Predictions of a model fitted to DFT for known or invented materials:

According to ML-r2SCAN+rVV10 with HSE06 band edges, Fe (110) on an YAlO3 (100) (orthorhombic perovskite structure) substrate has an electron barrier of 3.04 eV. According to ML-r2SCAN+rVV10 on a learned potential's paths, As diffusion via vacancies in In3SbAsP (Cm, #8) (ion charge: 2, path: the easiest) has a migration barrier of 1.56 eV. According to ML-HSE06+SOC, Al0.125Ga0.875Sb/In0.625Ga0.375P on GaAs(001) (remark: this method failed a lab check) has a hole barrier from the first layer into the second of 1.47 eV. At the ML-r2SCAN+U level, a v(Ba)⁰ center in WMgBa2O6 (Fm-3m, #225) (Ba-rich limit) shows a defect formation energy of 10.13 eV.